ML-r²SCAN predicts that BaAl3F12 (P-1) has a G-modulus of 35.9 GPa.
ML-PBEsol predicts that MgGa2Sn (R-3) has a G-modulus of 11.9 GPa.